Please note that all values here are machine-learned estimates of the indicated method's results, not actual calculations or measurements. Some random noise has been added.

Our ML-estimated HSE06 estimate of the binding energy of the added interstitial for a vacant site bordered by three Sn in substitutional positions in Ge (Fd-3m) after capturing a single Cu interstitial (remark: all defects neutral) is 1.9 eV.
Using ML-estimated HSE06, we find that the neutral binding energy (referenced to the two isolated neutral defects, positive if pairing is favoured) for a defect pair in silicon with the Br_Si substitutional defect next to Ba on a host lattice site is 3.4 eV.
Within ML-estimated HSE06, the total vacancy-dopant binding energy for the vacancy-dopant cluster GaAs2V in Si (Fd-3m) (remark: all defects neutral) comes to 5.0 eV.
This section concerns the Cd-on-Ge substitution directly beside one Ba atom in place of a host Si atom in SiGe, ordered as zinc blende (the real alloy is random) (remark: all defects neutral), whose defect-pair binding energy in ML-estimated HSE06 is about 1.7 eV.
The ML-estimated HSE06 result for the pair stabilization energy (energy saved by combining two neutral defects into a neutral complex) of the first-neighbour pair formed by the Ta-on-Si substitution and interstitial Cu in silicon is 2.6 eV.
